# Estimates from a network trained on simulations for materials that may not exist

tetragonal VPd9As2 [P4/mmm, No. 123] by ML-r2SCAN → highest spin moment in any atom-centred sphere 1.79 μB
AcBaGeBr [R-3m] by ML-r²SCAN+rVV10 → E_CB2 − E_CB1 1.12 eV